Estimates, from a fitted model

# ML-estimated room-temperature thermal conductivity [W/(m K)]; ML-estimated bulk modulus [GPa]; ML-estimated volume per atom [Å^3]; ML-estimated formation enthalpy [eV/atom]
Cu0.75Ag0.2In0.3Al0.7Te2 (space group I-42d, no. 122), 1.53 47.2 28.4 -0.41
CrSi0.96Sn0.04Se3, 1.74 42.5 22.0 -0.63
Ga1 Na1 S2, 3.50 36.0 22.3 -1.18
Ba1 Ca1 O6 Ru1 V1 (space group Pnma, no. 62), 2.04 107 13.22 -2.54
Hg1 K2 Se8 Sn3, 0.58 18.9 30.5 -0.65
KCr0.66V0.34Sb3, 1.35 27.6 29.0 -0.29
Bi3 Eu2, 6.0 39.8 32.4 -0.86
Li0.1Cu0.9Te, 10.3 48.6 22.7 -0.20
Re0.43Nb0.57P0.95 (space group I41md), 19.9 231 14.93 -0.78
MgGeAs2, 8.4 63 24.3 -0.34
Ge1 Mg1 P2, 21.5 71 21.9 -0.41
Tb3La5O12, 2.51 131 16.31 -3.79
Ca0.92Sr0.08Br2, 1.34 20.7 33.0 -2.36
Bi2 F3 H6 K3 (space group P-3m1, no. 164), 1.42 15.9 17.90 -1.06
Cs1 F3 Zn1, 2.01 43.3 17.15 -2.86
Co21 Sb2 Si6, 8.2 200 11.55 -0.30